Surrogate-model predictions for real and hypothetical materials (not first-principles results)

ML-r²SCAN shifted to the HSE06 gap gives WYTaO6 (space group P42nm, no. 102) a refractive index at 589 nm of 2.41.
ML-r²SCAN+U shifted to the HSE06 gap predicts that Cu2CrO2(BO3) (space group P21/c, no. 14) has a refractive index at 589 nm of 2.15.
ML-r²SCAN+rVV10 shifted to the HSE06 gap predicts that P6H11N3O6 (space group P-1, no. 2) has a refractive index at 589 nm of 1.66.
ML-r²SCAN shifted to the HSE06 gap gives CaSb2F8 (space group C2/m) a refractive index at 589 nm of 1.66.
ML-r²SCAN shifted to the HSE06 gap predicts that Sr2SiSe4 (space group Fddd, no. 70) has a refractive index at 589 nm of 2.30.
ML-r²SCAN shifted to the HSE06 gap gives La12Mn2FeSe18O3 (space group P63mc, no. 186) a refractive index at 589 nm of 2.85.
ML-r²SCAN shifted to the HSE06 gap gives LiAuO2(PO4) (space group P-1, no. 2) a refractive index at 589 nm of 2.10.
ML-r²SCAN+rVV10 shifted to the HSE06 gap predicts that Po3Sb2PbSe (space group Cc, no. 9) has a refractive index at 589 nm of 4.99.
ML-r²SCAN+rVV10 shifted to the HSE06 gap predicts that Li2TbYTe4 (space group Cm, no. 8) has a refractive index at 589 nm of 3.14.
ML-r²SCAN+rVV10 shifted to the HSE06 gap gives C6H12PN3 (space group R3m, no. 160) a refractive index at 589 nm of 1.73.
ML-r²SCAN+rVV10 shifted to the HSE06 gap gives Ga2S2FCl (space group Cm, no. 8) a refractive index at 589 nm of 2.03.
ML-r²SCAN+U shifted to the HSE06 gap gives MnSn3O8 (space group P63mc, no. 186) a refractive index at 589 nm of 2.11.
ML-r²SCAN+rVV10 shifted to the HSE06 gap gives N13H16S5 (space group P21, no. 4) a refractive index at 589 nm of 1.92.
ML-r²SCAN+rVV10 shifted to the HSE06 gap gives KAlSbH (space group R3m) a refractive index at 589 nm of 2.81.
ML-r²SCAN shifted to the HSE06 gap gives CsTlMo2O8 (space group P-3m1) a refractive index at 589 nm of 1.84.
ML-r²SCAN+U shifted to the HSE06 gap gives LiGaUCl6 (space group P-31c, no. 163) a refractive index at 589 nm of 1.90.
ML-r²SCAN shifted to the HSE06 gap predicts that K3AgHf2S6 (space group C2/m) has a refractive index at 589 nm of 2.56.
ML-r²SCAN+rVV10 shifted to the HSE06 gap predicts that Hg5I2Cl3 (space group C2/m, no. 12) has a refractive index at 589 nm of 2.60.
ML-r²SCAN shifted to the HSE06 gap+SOC predicts that Cs3HoBi2S6 (space group C2/m) has a refractive index at 589 nm of 3.04.
ML-r²SCAN+rVV10 shifted to the HSE06 gap gives Se14H12Pa2O4Zn (space group P-1, no. 2) a refractive index at 589 nm of 2.54.
ML-r²SCAN shifted to the HSE06 gap predicts that NaAgPuS3 (space group Cmcm, no. 63) has a refractive index at 589 nm of 2.89.
ML-r²SCAN+U shifted to the HSE06 gap gives FeHfF6 (space group Immm) a refractive index at 589 nm of 1.45.
ML-r²SCAN+rVV10 shifted to the HSE06 gap predicts that LiCsPaI6 (space group P-31c, no. 163) has a refractive index at 589 nm of 1.87.
ML-r²SCAN shifted to the HSE06 gap gives Ca2[Bi3O4(OH)4]Cl (space group P21/c) a refractive index at 589 nm of 2.09.
ML-r²SCAN+rVV10 shifted to the HSE06 gap gives LaH2Br (space group R-3m, no. 166) a refractive index at 589 nm of 2.25.
ML-r²SCAN shifted to the HSE06 gap gives Lu2ZrO5 (space group C2/m, no. 12) a refractive index at 589 nm of 2.00.
ML-r²SCAN+rVV10 shifted to the HSE06 gap gives Ba2GeTe4 (space group P21/m) a refractive index at 589 nm of 3.24.
ML-r²SCAN+rVV10 shifted to the HSE06 gap gives Sb3SeBr4Cl3 (space group P3m1, no. 156) a refractive index at 589 nm of 2.69.
ML-r²SCAN+U shifted to the HSE06 gap gives SrV(AsO4)2 (space group C2/m, no. 12) a refractive index at 589 nm of 1.95.
ML-r²SCAN+rVV10 shifted to the HSE06 gap predicts that Ag3PoS3Br (space group R3m, no. 160) has a refractive index at 589 nm of 3.00.
ML-r²SCAN+rVV10 shifted to the HSE06 gap predicts that CaAl2Cl8 (space group P3m1, no. 156) has a refractive index at 589 nm of 1.64.
ML-r²SCAN shifted to the HSE06 gap gives monoclinic ZnAs2 a refractive index at 589 nm of 3.80.